Surrogate-model predictions

4H-SiC (space group P63mc), In on C's site next to interstitial F / ML-HSE / association energy (positive = bound) for EF = Ev + Eg/2: 0.89 eV
HfZrO4 (space group Pc), C on O's site next to W on Zr's site, an ordered alloy / ML-estimated HSE / association energy (positive = bound) for C_O′′ + W_Zr^•• ⇌ (C_O-W_Zr)^×: 2.99 eV
tetragonal ZrO2, vacancy-assisted diffusion of substitutional C on O sites, neutral charge state / ML-r²SCAN / migration barrier: 1.51 eV
o-HfO2 (space group Pca2_1), complex formed by substitutional Cd on the Hf site and substitutional Si on the Hf site / ML-estimated HSE / association energy (positive = bound) for neutral pair from neutral constituents: 1.08 eV